Estimated by a model fitted to DFT

orthorhombic Y3Ge4(001)/trigonal La2O2Se(0001)
functional: ML-predicted r²SCAN+rVV10
remark: this method failed a lab check: work of separation
work of separation: 1.2 J/m²

Pnma SnSe(100) on P-4m2 CdZnTe2(112) [zincblende (110)]
functional: ML-predicted r²SCAN+rVV10
work of separation: 0.3 J/m²

Ca(111) coating on rock salt-type TaN(110)
functional: ML-predicted r²SCAN+rVV10
remark: this method has passed no lab check, and failed one on pairs that react
work of separation: 3.1 J/m²

cubic Ir(110)/rhombohedral Ni3Se2(10-11)
functional: ML-predicted r²SCAN+rVV10
work of separation: 2.9 J/m²